Machine-learning estimates, not calculations

[estimated r2SCAN+rVV10] film of orthorhombic MoP₂ (010) on fcc Pb (100): W_sep = 0.99 J/m2